We used a machine-learned model to estimate what the named method would give for every value below; these are not calculations or measurements. Some random noise has been added.

The entry for a single tungsten interstitial at the buried interface of SrSi-covered SiGe (110) (remark: an idealized interface) records the ML-predicted r²SCAN bulk-to-interface transfer energy (dopant energy at the best interface site minus that in the semiconductor) as about -1.66 eV.
For reference, the ML-predicted r²SCAN best-site segregation energy (interface minus semiconductor interior) for substitutional antimony sitting between the ErS film and the Si (111) surface (remark: an idealized interface) is -1.5 eV.
The minimum segregation energy (interface minus semiconductor interior, at the most favourable site) obtained with ML-predicted r²SCAN for tellurium substituting for Ge at the interface between BaSi and Ge (111) (remark: an idealized interface) is -3.9 eV.
Going by ML-predicted r²SCAN, the interfacial dopant segregation energy for the Ni₃Ge (Cu3Au type)/SiGe (001) interface with an extra zinc atom between lattice sites (remark: an idealized interface) should be -2.4 eV.
For substitutional sulfur on the Ge site at the interface of Ge (110) with an overlayer of Tl (remark: an idealized interface), the dopant segregation energy (positive if the dopant prefers the semiconductor interior to every interface site) expected from ML-predicted r²SCAN is about -2.31 eV.
Within ML-predicted r²SCAN, the dopant segregation energy (best interface site relative to the semiconductor interior, negative if the interface is preferred) for the oxygen interstitial at the interface of IrSi (MnP type) on Si (110) (remark: an idealized interface) comes to about -0.2 eV.
Within ML-predicted r²SCAN, the segregation energy (final minus initial energy as the dopant leaves the semiconductor interior for the best interface site) for one nitrogen atom in place of a host Si atom at the SnO₂/Si (001) interface (remark: an idealized interface; a learned potential made the glass) comes to -1.8 eV.
When an interstitial niobium atom at the junction of Au₂Ga and Si (001) (remark: an idealized interface) is treated with ML-predicted r²SCAN, the solute segregation energy (energy with the dopant at its preferred interface site less that with it in the semiconductor) is -2.0 eV.
Method: ML-predicted r²SCAN; property: interfacial dopant segregation energy; structure: antimony on a host lattice site at the buried interface of PdGa-covered Si (110) (remark: an idealized interface); value: -0.9 eV.
If you need the segregation energy per dopant atom for an extra lithium atom between lattice sites at the interface between ScRh₃ and Si (001) (remark: an idealized interface), ML-predicted r²SCAN gives about -0.9 eV.
Note that the ML-predicted r²SCAN dopant segregation energy (positive if the dopant prefers the semiconductor interior to every interface site) for beryllium on the Si sublattice located at the Si (110)/La₂Ni₃ boundary (remark: an idealized interface) is about -1.7 eV.
The ML-predicted r²SCAN number for the interfacial segregation energy (energy at the preferred interface site, taking the semiconductor interior as zero) of an interstitial hafnium atom sitting between the K film and the Si (111) surface (remark: an idealized interface) is -1.8 eV.
In ML-predicted r²SCAN, the energy of segregation (dopant at the optimal interface site minus dopant in the semiconductor) associated with one tungsten atom in an interstitial position at the junction of Ca and Si (001) (remark: an idealized interface) is -2.1 eV.
Result for substitutional zinc on the Si site in the interfacial region of Zn/Si (110) (remark: an idealized interface), ML-predicted r²SCAN level, energy of segregation (dopant at the optimal interface site minus dopant in the semiconductor): -1.5 eV.
As for the TaGe₂/Si (110) heterointerface hosting an interstitial sodium atom (remark: an idealized interface), the segregation energy (energy change on moving the dopant from inside the semiconductor to its most stable interface site) with ML-predicted r²SCAN comes out at -2.1 eV.
